Estimates from a network trained on simulations for real and hypothetical materials.

Compound & Space group & System & Method & Remark & Result \\
\hline
ZrGaAl & Pmmm & (102) surface & ML-DFT-r2SCAN & - & adsorption energy of F by r2SCAN -1.9 eV \\
monoclinic Sr8Ca12Sb5Te5N5 & Cm & - & ML-r²SCAN+rVV10 & - & mean electron mass 0.5 electron masses \\
monoclinic Li2CoO2 & P21/c & - & ML-r²SCAN+U and HSE06 & - & static permittivity 8 \\
monoclinic NaScHfSe4 & P21/m & Hf vacancy, in the growth limit that most favours this defect & ML-r²SCAN+rVV10 with HSE06 band edges & further charges may be stable & formation energy with Fermi level in mid gap 1.7 eV \\
orthorhombic ZrHfSi & Pnma & (001) surface plane & ML-DFT-r2SCAN & - & work function 3.9 eV \\
tetragonal BaHfP2 & I-42d & Se dopant on a P site & ML-r²SCAN+rVV10 with HSE06 band edges & further charges may be stable & transition level above valence band (0/-1) 1.8 eV \\
F-43m ZnS(110) on C2221 BaNb2O6(010) & - & - & ML-r²SCAN+rVV10 with HSE06 band edges & - & valence offset (film less substrate) 2.2 eV \\
monoclinic MnFeGe2 & C2 & - & ML-DFT-r2SCAN & - & bulk modulus 91 GPa \\